Properties predicted by machine learning for materials that may not exist:

## YAuSe2 [Ima2], interstitial H, in the growth that favours it most
ML-r2SCAN with HSE06 band edges results
remark: further charges may be stable
defect formation energy at mid-gap: 1.49 eV

## Ca3PdZn [P21/m]
ML-r²SCAN results
G: 12.8 GPa